Formula; Symmetry; Case; Functional; Result
In2 S4 Si1; C2/c, monoclinic; -; ML-r2SCAN+rVV10 and r2SCAN; hole-polaron mass m_pol 1.50 mₑ
magnesium nickel telluride Mg2NiTe3; P21/m, monoclinic; -; ML-r2SCAN+rVV10; absorption cross section per particle volume (C_abs/V) for a small sphere immersed in water, 400 to 700 nm 15.6 μm²/μm³
SrV2O6; Pbcn; neutral O vacancy, O-rich; ML-DFT (r2SCAN); total magnetic moment change ΔM 2.00 μ_B
NbRuPtZn intermetallic; I-4m2, tetragonal; -; ML-DFT (r2SCAN); reflectivity at the dip wavelength 53.1 %
YLa2Ga2 intermetallic; P4/mbm, tetragonal; -; ML-DFT (r2SCAN); maximum plasma frequency 2.67 eV
IrRuAu4 intermetallic; Pmma, orthorhombic; -; ML-DFT (r2SCAN); electronic density of states at the Fermi level N(E_F) 0.585 per eV per atom
V3RuAu2; P4/mmm; -; ML-DFT (r2SCAN); resistivity scaling figure of merit ρλ for the best axis 10.7 ×10⁻¹⁶ Ω m²
Ga2 Mg1 S3 Se1; P1, triclinic; -; ML-DFT (r2SCAN); vibrational frequency with the highest IR intensity 326 cm⁻¹
strontium lanthanum indium telluride Sr2LaInTe5; Cmc21, orthorhombic; -; ML-r2SCAN+rVV10 shifted to the HSE06 gap; birefringence at 589 nm 0.234
C1 Co1 Ge7 Mn5 Zr1; P-6m2, hexagonal; -; ML-DFT (r2SCAN); spin polarisation P(E_F) -7 %
HfPd6Ag intermetallic; P4/mmm, tetragonal; -; ML-DFT (r2SCAN); SOC-corrected cohesive energy 4.71 eV per atom
copper palladium telluride CuPd5Te; P4/mmm, tetragonal; -; ML-DFT (r2SCAN); ρλ 14.8 ×10⁻¹⁶ Ω m²